In0.4375Ga0.5625P0.875Sb0.125/In0.875Ga0.125As0.4375P0.5625, strained to GaP (001) / ML-HSE06 + SOC (remark: this method failed a lab check) / electron barrier from the first layer into the second: -0.38 eV
rubidium yttrium palladium arsenide Rb2YPd5As2 (#63) / ML-DFT (r2SCAN) / bulk modulus: 36.5 GPa
Y3Au5Al6 (Pmmn), (112) surface / ML-DFT (r2SCAN) / surface energy: 1.34 J/m²
intermetallic ScWAl6 (#225) / ML-DFT (r2SCAN) / shear modulus: 86 GPa
thallium titanium sulfide TlTi3S6 (#12) / ML-DFT (r2SCAN) / energy of formation: -1.42 eV per atom
amorphous Sb6Si8Se86 / ML-r2SCAN+D3 (remark: a learned potential made the glass) / predicted gap without tail states: 1.56 eV
V6PaMgRbO14 (#15), (001) facet, from the bulk band edges / ML-r2SCAN+U / ionization potential: 3.20 eV
distrontium divanadate (Sr2V2O7) (#12) / ML-r2SCAN, without spin-orbit coupling, over all directions / mean electron mass: 4.2 electron masses
tantalum titanium oxide glass (Ta0.66Ti0.34O2.33) / ML-DFT (r2SCAN) (remark: a learned potential made the glass) / static dielectric constant: 22.0
Co5GaO8 (R-3m) / ML-r2SCAN+U / mean electron mass: 1.13 electron masses
Ca7TiSi6N14 (P-6) / ML-DFT (r2SCAN) / mean electron mass: 2.24 electron masses
calcium manganese germanide CaMn2Ge54 (#136) / ML-DFT (r2SCAN) / bulk modulus: 66 GPa
Zn3In2Se6 (R3), at 300 K / ML-r2SCAN+rVV10 / isotopically pure lattice thermal conductivity: 4.4 W/(m K)
intermetallic KPt3In5Ga (#156), (0001) facet / ML-r2SCAN+rVV10 / surface energy: 0.31 J/m²
AlN(0001)/La4Rh3 interface / ML-r2SCAN with HSE06 band edges (remark: this method failed a lab check) / electron barrier: 2.40 eV
monolayer ZrS2 on Cu(110) / ML-r2SCAN+rVV10 with HSE06 band edges (remark: this method failed a lab check) / electron barrier: 0.35 eV
CoFeCr2Ta2Y2B6 (#146), (02-21) facet / ML-DFT (r2SCAN) / work function: 3.77 eV
LaYHf8C2 (C2/c) / ML-DFT (r2SCAN) / energy of formation: -0.27 eV per atom
Os on AlGaN2(0001) / ML-DFT (r2SCAN) / interface energy: 2.80 J/m²
boron monophosphide (BP) (#216), one phosphorus and one boron atom with their lattice sites swapped, charge: 0 / ML-DFT (r2SCAN) / energy to exchange two nearby atoms: 3.25 eV
ZrTe3(001)/KBiS2(10-14) / ML-r2SCAN+rVV10 with HSE06 band edges (remark: this method failed a lab check) / electron barrier: 1.34 eV
silicon tantalum calcium oxynitride glass (Si0.69Ta0.19Ca0.12O1.317N0.439) / ML-DFT (r2SCAN) (remark: a learned potential made the glass) / static dielectric constant: 8.2
BaAc12Th4Te27Pd7 (#11) / ML-hybrid DFT (HSE06) / predicted band gap: 0.84 eV
LaLuTi2O7 (P21), Lu and Ti on each other's sites, charge: 0 / ML-DFT (r2SCAN) / energy to exchange two nearby atoms: 1.51 eV